Estimated by a model fitted to DFT

HfO2 (space group Pca21), In on Hf's site next to interstitial Co by ML-predicted hybrid DFT (HSE06) → binding energy for In_Hf⁻¹ + Coᵢ⁻¹ → (In_Hf–Coᵢ)⁻² (positive means attraction) 0.21 eV
quartz (SiO₂) (space group P3₂21), Crᵢ–Mg_Si pair by surrogate hybrid DFT (HSE06) → binding energy for Fermi energy at the conduction band edge (positive means attraction) 0.22 eV
MgO, vanadium in an interstitial position adjacent to N replacing O by estimated hybrid DFT (HSE06) → binding energy for Fermi energy at mid-gap (positive means attraction) 1.84 eV
GaAs, Li_Ga–C_As pair by ML-estimated hybrid DFT (HSE06) → binding energy for C_As⁻¹ + Li_Ga⁰ → (C_As–Li_Ga)⁻¹ (positive means attraction) 0.16 eV
InGaZnO₄ (space group P2/m), Feᵢ–Al_Zn pair, ordered alloy phase by ML-estimated hybrid DFT (HSE06) → binding energy for neutral defects (positive means attraction) 0.03 eV
wurtzite AlN (space group P63mc), As on Al's site next to Sn on Al's site by ML-hybrid DFT (HSE06) → binding energy for As_Al⁻² + Sn_Al⁻¹ → (As_Al–Sn_Al)⁻³ (positive means attraction) 0.27 eV
rutile GeO₂, N_O–In_Ge pair by ML-estimated hybrid DFT (HSE06) → binding energy for Fermi energy at mid-gap (positive means attraction) -0.11 eV
zinc-blende GaP (space group F-43m), Ba on Ga's site next to interstitial H by surrogate hybrid DFT (HSE06) → binding energy for Ba_Ga⁻¹ + Hᵢ⁻¹ → (Ba_Ga–Hᵢ)⁻² (positive means attraction) -0.17 eV